{"compound": "MgTi2Ni3O8", "space_group": "Fddd", "method": "ML-HSE", "static dielectric constant κ": 11.5}
{"compound": "CoYF6", "space_group": "P-1", "method": "ML-r²SCAN+U and HSE06", "static dielectric constant κ": 7.7}
{"compound": "Pb2ZnSi2S7", "space_group": "C2/c", "method": "ML-r²SCAN", "static dielectric constant κ": 25.0}
{"compound": "KLiMoO4·H2O", "space_group": "Pbca, No. 61", "method": "ML-r²SCAN", "static dielectric constant κ": 6.25}
{"compound": "lutetium orthoaluminate", "space_group": "P6_3cm, No. 185", "method": "ML-PBE0", "static dielectric constant κ": 11.0}
{"compound": "Y4SiSe4", "space_group": "I-4, No. 82", "method": "ML-HSEsol", "static dielectric constant κ": 19.2}
{"compound": "Zn3TaTe4", "space_group": "P-43m, No. 215", "method": "ML-r²SCAN+rVV10", "static dielectric constant κ": 10.8}
{"compound": "Sr2Zn4FeNiH16", "space_group": "P-3m1, No. 164", "method": "ML-r²SCAN", "static dielectric constant κ": 13.3}
{"compound": "Pb4HfTi3O12", "space_group": "I4mm, No. 107", "method": "ML-r²SCAN", "static dielectric constant κ": 74}
{"compound": "Fr2LiGaF6", "space_group": "P-1", "method": "ML-r²SCAN", "static dielectric constant κ": 7.9}
{"compound": "Cr2SiTe4", "space_group": "Fddd, No. 70", "method": "ML-r²SCAN+U and HSE06", "static dielectric constant κ": 13.8}
{"compound": "SrClF5", "space_group": "P-1, No. 2", "method": "ML-PBE0", "static dielectric constant κ": 6.42}
{"compound": "Cu3NbTe2S2", "space_group": "Cmm2", "method": "ML-r²SCAN and r²SCAN+rVV10", "static dielectric constant κ": 8.1}
{"compound": "Sr2HgTe3", "space_group": "Cc", "method": "ML-r²SCAN", "static dielectric constant κ": 15.5}
{"compound": "Be4InGa5Se2S8", "space_group": "Pc, No. 7", "method": "ML-r²SCANh", "static dielectric constant κ": 10.6}
{"compound": "TiWO4", "space_group": "P-42_1m, No. 113", "method": "ML-r²SCANh", "static dielectric constant κ": 50.7}
{"compound": "Sr2MgSi2O7", "space_group": "P21/c", "method": "ML-r²SCAN", "static dielectric constant κ": 8.3}
{"compound": "Ag2GeTeS2", "space_group": "Imm2, No. 44", "method": "ML-r²SCAN and r²SCAN+rVV10", "static dielectric constant κ": 12.0}
{"compound": "trilithium antimonide", "space_group": "P6_3/mmc, No. 194", "method": "ML-r²SCAN", "static dielectric constant κ": 13.0}
{"compound": "Ge2GaP", "space_group": "I-42d, No. 122", "method": "ML-r²SCAN", "static dielectric constant κ": 14.5}
{"compound": "C5H13ClN2O", "space_group": "P21", "method": "ML-HSE", "static dielectric constant κ": 4.23}
{"compound": "Mg2ZnTeS2", "space_group": "Cmc2_1, No. 36", "method": "ML-r²SCAN", "static dielectric constant κ": 7.6}
{"compound": "TeOF4", "space_group": "I4, No. 79", "method": "ML-r²SCAN and r²SCAN+rVV10", "static dielectric constant κ": 4.98}
{"compound": "YAgF4", "space_group": "Pm", "method": "ML-PBEsol+U", "static dielectric constant κ": 10.8}